# Learned estimates of DFT results for known or invented materials (not first-principles results)

At the ML-DFT (r2SCAN) level, Th2SnSe2S3 (C2/c) shows a m<sub>e</sub>* of 1.3 m₀.